# Values estimated by a neural network (not calculations)

When Ge at the S position in Ag2S3 [#43] is calculated with an ML model of the study of a defect (r2SCAN+rVV10, against HSE06's band edges) (remark: further charges may be stable), the mid-gap defect formation energy in the most favourable chemical-potential limit is 1.02 eV. When an Y7Zr7Ag7BiAs14(021) slab [#1] is calculated with ML-DFT-r2SCAN, the surface energy is 0.96 J/m². When O vacancy (Va(O)) diffusion in strontium gallate [#227] (ion charge: -2, path: the easiest) is calculated with ML-r2SCAN on a learned potential's paths, the migration barrier is 0.39 eV. We ran ML-r2SCAN+rVV10 on the (21-1) surface of Tl6Mn2H3Cl7 [Pm] and found that its surface energy is 0.27 J/m². We ran ML-DFT-HSE06 on Mn2Rh2Al [#139] and found that its estimated E_gap is 0.00 eV. We ran ML-DFT-r2SCAN on the interface between Pb3Ni and amorphous ZrO2 (remark: a learned potential made the glass; this method failed a lab check) and found that its effective work function is 4.17 eV. When a-SiCaON (31.3 at.% Si, 4.7 at.% Ca, 57.6 at.% O and 6.4 at.% N) is calculated with ML-r2SCAN with HSE06's shift (remark: a learned potential made the glass; this method failed a lab check), the estimated Tauc gap is 6.25 eV. We ran ML-r2SCAN0 on SrPaF7 [P21/m] and found that its ε(0) is 9.4. When the interface between PtSb and amorphous Al2O3 is calculated with ML-DFT-r2SCAN (remark: a learned potential made the glass), the W_sep (unrelaxed) is 0.17 J/m². When a ThGe3(210) slab [#221] is calculated with ML-RPBE, the chlorine adsorption energy calculated with the RPBE functional is -1.61 eV. We ran ML-DFT-r2SCAN on the zirconium–tin anti-site defect pair in SrSn5Zr2 [#71] (charge: 0) and found that its E_f (close antisite pair) is 1.61 eV. When KNdSnTeSe2 [#156] is calculated with ML-r2SCAN+rVV10, the rigidity modulus is 20.4 GPa. When the interface between BaCu and amorphous Al2O3 is calculated with ML-DFT-r2SCAN (remark: a learned potential made the glass; this method failed a lab check), the effective work function is 3.29 eV. When LiAgI2 [#156] is calculated with ML-r2SCAN+rVV10, the electron effective mass m* is 0.29 m0. When NiTe2(0001) deposited on Y2SiO5(20-1) is calculated with ML-r2SCAN+rVV10 with HSE06 band edges (remark: this method failed a lab check), the electron barrier height is 3.47 eV. We ran ML-DFT-r2SCAN on Hf6Zr4B10Sb3As2 [#127] and found that its compression modulus is 123 GPa. We ran ML-DFT-r2SCAN on NiIrSb [#183] and found that its rigidity modulus is 47.0 GPa. When amorphous boron titanium oxide (B0.86Ti0.14O1.57) is calculated with ML-r2SCAN with HSE06's shift (remark: a learned potential made the glass; this method failed a lab check), the estimated Tauc gap is 4.98 eV. We ran ML-r2SCAN+rVV10 on a neutral vacant S site in Bi2CrS4 [#2] (S-rich) and found that its formation enthalpy is 1.71 eV. When monolayer MoSSe (Se side down) on Mg(10-10) is calculated with ML-r2SCAN+rVV10, the W_ad (unrelaxed) is 0.53 J/m². We ran ML-DFT-r2SCAN on Tl2ScSbS4 [#74] and found that its hole effective mass m_h* is 0.36 m0. We ran ML-r2SCAN+rVV10 on C9H16O4 [C2/c] and found that its estimated E_gap is 5.56 eV. We ran ML-r2SCAN+rVV10 on CsAl3Th3Te3 [C2/m] and found that its rigidity modulus is 22.2 GPa. When SrLaZr3 [#63] is calculated with ML-DFT-r2SCAN, the bare plasma frequency ω_pl is 2.54 eV.